Estimates, from a fitted model

ML-estimated bulk modulus [GPa]
MgFeV₄O₈ = 170
Zr₀.₁Sc₀.₄₆F₃.₅₄ = 13.2
SnGd₂O₅ = 137
Sc0.44Zr0.5F3.56 = 64
Fd3̄m Ce₄Ni₂S = 54
Tm₂SrAl₂O₇ = 184
Tm₂Ru₂O₇ = 200
Co₀.₄Cu₁.₆N = 130
Al₂GeO₅ = 155
MgMnSe₂ = 52
Gd₀.₃Y₀.₇MnSi = 92
Fe₂CoC = 199
Ca₃Ge₁₅Li₄Lu₆Sr₃ = 60
Mn₀.₀₁Pt₀.₉₉ = 287
Al₄S₃ = 55
AlAgBr4 = 12.5
Ge4C = 103
GaKTe₂ = 19.9
Ta₀.₁₅W₀.₈₅B = 349
Sr₂LuO₃FeAs = 89
P-6c2 BaTiGe3O9 = 100
B₂Pt = 274
CeNi0.68Bi2Pt0.12 = 72
CaAgO₂ = 94